Within ML-r2SCAN meta-GGA, BN:H glass (50 at.% B, 37 at.% N and 13 at.% H, ρ = 2.924 g/cm³) (remark: a learned potential made the glass) is found to have a static relative permittivity εr of 9.0.

Within ML-r2SCAN+rVV10 with HSE06 band edges, an I4_1/amd TiO2(112)/P3_221 SiO2(10-10) junction is found to have a ΔEv (TiO2 relative to SiO2) of 0.76 eV.